Predictions of a model fitted to DFT for possibly hypothetical materials (not simulated directly):

amorphous Ga19Ge38Se43 (at.%) / an ML model of a learned potential / specific mass: 4.75 g/cm3
amorphous Si0.76Sc0.09Al0.08Ti0.07O1.02N0.6 / an ML model of a learned potential / specific mass: 2.77 g/cm3